Output of a DFT surrogate (not simulated directly):

We ran ML-r2SCAN+rVV10 on BiCoO(AsO₄) (#2) and found that its mean electron mass is 1.49 electron masses.
We ran ML-r2SCAN+rVV10 on Cs₆U₃Si₄Sn₂Se₁₂ (#14) and found that its mean electron mass is 7.9 electron masses.